Predictions of a model fitted to DFT for possibly hypothetical materials.

| Formula | Symmetry | Case | Functional | Remark | Result |
|---|---|---|---|---|---|
| Mg₂V₂O₇ | P1, No. 1 | - | ML-r2SCAN+U | - | bulk elastic modulus 89 GPa |
| Ag₄Zn₃Al₂ | P-1, No. 2 | - | ML-r²SCAN | - | estimated Eg 0.00 eV |
| a-La₀.₆Ca₀.₄O₁.₃ in contact with Ga₂AsP | - | - | ML-r2SCAN with hybrid band edges | a learned potential made the glass; this method failed a lab check | CBO (La₀.₆Ca₀.₄O₁.₃ relative to Ga₂AsP) 1.29 eV |
| Mg2InPN4 | I-4 | neutral N vacancy, N-rich | ML-r²SCAN | - | ΔEf 3.41 eV |
| K₂Pd₂Te₃ | C2/c, No. 15 | (20-1) surface | ML-r2SCAN+rVV10 | - | ionization energy 3.86 eV |
| Al0.1875Ga0.8125Sb/Hg0.4375Cd0.1875Mg0.375Se on Al0.1875Ga0.8125Sb(001) | - | - | ML-HSE06+SOC | this method failed a lab check | hole barrier from Al₀.₁₈₇₅Ga₀.₈₁₂₅Sb into Hg₀.₄₃₇₅Cd₀.₁₈₇₅Mg₀.₃₇₅Se 1.25 eV |
| BaZn3O4 | P6522 | neutral O vacancy, O-rich | ML-r²SCAN | - | ΔEf 4.08 eV |
| YCuTe2 | P3m1 | Mg on Cu's site, in the growth that favours it most | ML-r2SCAN+rVV10 with HSE06 band edges | further charges may be stable | ΔHf (EF = E_VBM + Eg/2) 1.11 eV |
| Ti₃WO₆(PO₄)₂ | P1, No. 1 | (102) surface | ML-r²SCAN | - | ionization energy 7.84 eV |
| Li₃Sn₄O₈ | P-4m2, No. 115 | - | ML-r²SCAN | - | bulk elastic modulus 89 GPa |
| Rb₂Mg₃Te₄ | P-4m2, No. 115 | - | ML-r2SCAN+rVV10 | - | me* 0.273 m_0 |
| RuAl(110)–In₂O₃(11−20) (corundum type) interface | - | - | ML-r2SCAN+rVV10 with HSE06 band edges | - | electron injection barrier -0.59 eV |
| Ti₂Nb | P2₁/m, No. 11 | - | ML-r²SCAN | - | estimated Eg 0.00 eV |
| Sc₂Si₂O₇ | P4₃2₁2, No. 96 | Li at an interstitial site | an ML model of the study of a defect (r2SCAN, against HSE06's band edges) | further charges may be stable | mid-gap defect formation energy in the most favourable chemical-potential limit 0.23 eV |
| single-layer TiS₃ on a Pb(111) electrode | - | - | ML-r2SCAN+rVV10 | - | ideal work of separation (unrelaxed) 0.50 J/m2 |
| Os(0001) on SrF2(110) (fluorite structure) | - | - | ML-r2SCAN+rVV10 | this method failed a lab check | reversible work per unit area to separate the interface into two free surfaces 0.51 J/m2 |
| amorphous C65Sn14N15H6 at 2.509 g/cm³ | - | - | ML-r2SCAN+rVV10 | a learned potential made the glass | modulus of elasticity 206 GPa |
| Sc₂PdAu₈ | P4/mmm, No. 123 | (113) surface | ML-r²SCAN | - | workfunction 4.62 eV |
| Ba₂CuO₃ | Immm, No. 71 | (001) surface, from the bulk band edges | ML-HSE06 | - | ionization energy 2.90 eV |
| C₇H₆Cl₄N₂O₂ | Cm, No. 8 | - | ML-HSE06 | - | estimated Eg 4.43 eV |
| ordered Cd₀.₈Hg₀.₂S | R3m, No. 160 | Hg and Cd on each other's sites, charge: 0 | ML-r²SCAN | - | energy required to interchange two atoms on nearby lattice sites -0.09 eV |
| Sr₃NiAs₄F₂₈ | P-1, No. 2 | - | ML-HSE06 | - | estimated Eg 6.36 eV |
| La₁₀Ga₅Co₄Cu₆ | P4/nmm, No. 129 | - | ML-r²SCAN | - | bare plasma frequency ωpl 1.85 eV |
| Sc(0001)–cubic perovskite-type SrVO₃(110) interface | - | - | ML-r2SCAN+rVV10 | this method failed a lab check | reversible work per unit area to separate the interface into two free surfaces 3.58 J/m2 |
| single-layer WSSe (S side down) on a Ti₂CCl₂ electrode | - | - | ML-r2SCAN+rVV10 with HSE06 band edges | this method failed a lab check | electron injection barrier 0.72 eV |
| Mn | Im-3m, No. 229 | dilute Sn solute | ML-r²SCAN | - | solution energy E_sol (elemental solute reference) 0.02 eV |
| Rb₁₂PbHg₁₁Sb₁₂Se₃₆ | Cm, No. 8 | - | ML-HSEsol | - | estimated Eg 1.69 eV |
| TlTi2Cl7 | P21/m | at 300 K | ML-r2SCAN+U+rVV10 | - | isotopically pure lattice thermal conductivity 0.66 W/(m·K) |
| Pr2IrPt3 | R-3m | - | ML-r²SCAN | - | bulk elastic modulus 172 GPa |
| ZnTlSbTe | Pca2₁, No. 29 | (012) surface | ML-r²SCAN | - | surface energy 0.24 J/m2 |
| C₁₆H₁₂O₂S₂ | P2₁/c, No. 14 | at 300 K | ML-r2SCAN+rVV10 | - | isotopically pure lattice thermal conductivity 1.77 W/(m·K) |
| amorphous SiO₂/HfO₂ with a mixed-oxide dipole layer (50% Ca, 50% Sn) | - | - | ML-r²SCAN | a learned potential made the glass; this method failed a lab check; the HfO2 is largely crystalline | change in threshold voltage -0.467 V |